# ML estimates

With ML-HSE06 hybrid DFT, we obtain for an oxygen vacancy in KB3SbO8 (P2_1/m) (remark: further charges may be stable) a charge-state transition level (0/+) referenced to the VBM of 1.1 eV.

Calculations on N on Se's site in Bi3InSn2Se8 (C2/m) with ML-r2SCAN+rVV10 with HSE06 band edges (remark: further charges may be stable) yield a charge-state transition level (0/+) referenced to the VBM of 0.0 eV.

Calculations on interstitial O in La3MgAlO7 (Cmc21) with ML-r2SCAN with HSE06 band edges (remark: further charges may be stable) yield a charge-state transition level (0/+) referenced to the VBM of 0.8 eV.

Calculations on a dysprosium substitutional on hydrogen in C16H16N4O (P-1) with ML-r2SCAN with HSE06 band edges (remark: further charges may be stable; 4f levels left out) yield a charge-state transition level (0/+) referenced to the VBM of 2.1 eV.

Calculations on an yttrium antisite on the copper site in BaYCuTe3S2 (P1) with ML-r2SCAN+rVV10 with HSE06 band edges (remark: further charges may be stable) yield a charge-state transition level (0/+) referenced to the VBM of 0.9 eV.

Calculations on a chlorine substitutional on oxygen in columbite magnesium metaniobate with ML-r2SCAN with HSE06 band edges (remark: further charges may be stable) yield a charge-state transition level (0/+) referenced to the VBM of 3.9 eV.

Calculations on O vacancy in BaSn2O3 (Pnma) with ML-HSE06 hybrid DFT (remark: further charges may be stable) yield a charge-state transition level (0/+) referenced to the VBM of 0.8 eV.

Calculations on O vacancy in Ra2SiO4 (I4/mmm) with ML-HSE06 hybrid DFT (remark: further charges may be stable) yield a charge-state transition level (0/+) referenced to the VBM of 3.5 eV.